Machine-learning estimates, not calculations

With surrogate r2SCAN+rVV10, we obtain for P4/mcc TaTe4(110) on P-4m2 Si3Ge(112) [diamond structure (110)] (remark: this method failed a lab check: work of separation) a W_sep of 1.1 J/m^2.

Calculations on P42/ncm AuI(001) on Fm-3m ZrO2(111) with surrogate r2SCAN+rVV10 yield a W_sep of 0.29 J/m^2.